Machine-learning estimates for real and hypothetical materials (not simulated directly).

With ML-r²SCAN+rVV10 with HSE06 band edges, we obtain for the F-43m CdTe (110)/Fm-3m PbS (110) heterojunction a hole barrier from CdTe into PbS of -0.27 eV.